Estimates for ideal, clean interfaces

With ML-predicted r²SCAN+rVV10, we obtain for Fe3Si(111) deposited on Mo3Si(111) a work of interfacial separation of 5.62 J m⁻².

With ML-predicted r²SCAN+rVV10, we obtain for LaTaO4(001) deposited on La2Zr2O7(110) a work of interfacial separation of 1.37 J m⁻².

Calculations on HoHg(111) deposited on Ru4Si3(010) with ML-predicted r²SCAN+rVV10 yield a work of interfacial separation of 2.98 J m⁻².

Calculations on Sb2TeSe2(0001) deposited on ZnSe(111)B with ML-predicted r²SCAN+rVV10 yield a work of interfacial separation of 0.39 J m⁻².